Output of a DFT surrogate for materials that may not exist (not first-principles results).

Task: estimate the ML-r2SCAN meta-GGA result for Ba10Sr5Co4Ni2Pd3 in I4/mmm.
Answer: plasma energy ħω_p 1.42 eV

Task: estimate the ML-r2SCAN meta-GGA result for Ag8Zn2Ga in P-6m2.
Answer: plasma energy ħω_p 7.06 eV

Q: What does ML-r2SCAN meta-GGA give for Mg3Al4V5Pd3 in Ibam?
A: The plasma energy ħω_p is 1.92 eV.

Q: What does ML-r2SCAN meta-GGA give for Y3CrRh8 in R3m?
A: The plasma energy ħω_p is 3.40 eV.

Q: What does ML-r2SCAN meta-GGA give for NiCo2SnTe6 in R3?
A: The plasma energy ħω_p is 2.01 eV.

Q: What does ML-r2SCAN meta-GGA give for Ca8Y4NpN7 in P-62m?
A: The plasma energy ħω_p is 1.50 eV.

Q: What does ML-r2SCAN meta-GGA give for Y11Zn2InSi3 in Pm-3n?
A: The plasma energy ħω_p is 1.47 eV.

Task: estimate the ML-r2SCAN meta-GGA result for Ca3Zn3Rh in C2/m.
Answer: plasma energy ħω_p 3.20 eV

Task: estimate the ML-r2SCAN meta-GGA result for Ti2FeIr2CuIn2 in P-4m2.
Answer: plasma energy ħω_p 3.15 eV

Q: What does ML-r2SCAN meta-GGA give for Fe15Co12Cu5Ag4 in Cmmm?
A: The plasma energy ħω_p is 5.43 eV.

Q: What does ML-r2SCAN meta-GGA give for CaTi3Ga5GeP2 in Amm2?
A: The plasma energy ħω_p is 3.16 eV.

Task: estimate the ML-r2SCAN meta-GGA result for Hf7Zr4Ti3B2C3 in P4/mmm.
Answer: plasma energy ħω_p 2.57 eV

Task: estimate the ML-r2SCAN+rVV10 result for Zr8Pd5C in I-4.
Answer: plasma energy ħω_p 1.78 eV

Task: estimate the ML-r2SCAN meta-GGA result for LuMg3Sc10Pd13 in R-3m.
Answer: plasma energy ħω_p 5.07 eV

Q: What does ML-r2SCAN meta-GGA give for Li2CaLa2HfIn2 in P-3m1?
A: The plasma energy ħω_p is 1.76 eV.

Task: estimate the ML-r2SCAN meta-GGA result for YCoGe3 in Cmmm.
Answer: plasma energy ħω_p 3.51 eV

Task: estimate the ML-r2SCAN meta-GGA result for Dy3MgSi4Ni2Pt6 in Pnma.
Answer: plasma energy ħω_p 2.83 eV

Task: estimate the ML-r2SCAN meta-GGA result for BaAl2GeSi in P3m1.
Answer: plasma energy ħω_p 1.32 eV

Task: estimate the ML-r2SCAN+rVV10 result for TiRuS3 in C2/m.
Answer: plasma energy ħω_p 1.11 eV

Task: estimate the ML-r2SCAN meta-GGA result for Pd3Zn5 in P1.
Answer: plasma energy ħω_p 5.83 eV

Q: What does ML-r2SCAN meta-GGA give for ThCu5 in P6/mmm?
A: The plasma energy ħω_p is 4.68 eV.

Q: What does ML-r2SCAN meta-GGA give for Ca4RhAu in P4/mmm?
A: The plasma energy ħω_p is 2.73 eV.

Task: estimate the ML-r2SCAN meta-GGA result for YPd2Cu2Ag in Cmmm.
Answer: plasma energy ħω_p 4.87 eV

Q: What does ML-r2SCAN+rVV10 give for BaSrPr2Zn8Au5 in P-3m1?
A: The plasma energy ħω_p is 3.96 eV.